At the ML-DD-RSH-CAM with spin-orbit coupling level, Hg3BeLi4P4 [F-43m] shows a predicted band gap of 0.96 eV.
At the ML-DFT-r2SCAN level, the germanium–tin anti-site defect pair in LaGe5Sn [P6_3/mmc] (charge: 0) shows an energy cost of swapping two nearby atoms of 0.14 eV.
According to ML-DFT-r2SCAN, Hf3Ca5Ge6SiTeO28 [Pm] has an enthalpy of formation of -2.63 eV per atom.
At the ML-DFT-r2SCAN level, CoGd3Ge2 [Pnma] shows a ħω_p of 1.47 eV.
According to ML-DFT-r2SCAN, AlAcN2 [Pnma] has a predicted band gap of 1.31 eV.
At the ML-DFT-r2SCAN level, CaAg2SiO4 [P312] shows a K_0 of 103 GPa.
At the ML-DFT-HSE06 level, Ir2NiP [Pmma] shows a predicted band gap of 0.00 eV.
At the ML-r2SCAN+rVV10 level, amorphous Zr0.83Hf0.17O0.62N0.92 (remark: a learned potential made the glass) shows an energy of formation from the elements of -2.45 eV per atom.
According to ML-DFT-r2SCAN, Hf9TaRhN2O6 [C2/m] has an electrical resistivity at 300 K of 70 uOhm cm.
According to ML-DFT-r2SCAN, Sn3Nb [Cmce] has a K_0 of 81 GPa.
According to ML-DFT-r2SCAN, IrON [Pc] has a predicted band gap of 0.61 eV.
At the ML-DFT-r2SCAN level, Ru7Os11Co3V14 [Cmce] shows a ħω_p of 2.92 eV.
At the ML-DFT-r2SCAN level, amorphous As72Mg15Ti13 oxide (remark: a learned potential made the glass) shows a form. energy of -2.15 eV per atom.
According to ML-DFT-r2SCAN, NbIr3 on β-Ga2O3(-201) has an interface energy E_int of 2.02 J m-2.
According to ML-r2SCAN+rVV10 with HSE06 band edges, monolayer PdSe2 on Al(100) (remark: this method failed a lab check) has an n-type SBH of 1.07 eV.
According to ML-DFT-r2SCAN, ScGe on InAlAs2(110) has an interface energy E_int of 0.05 J m-2.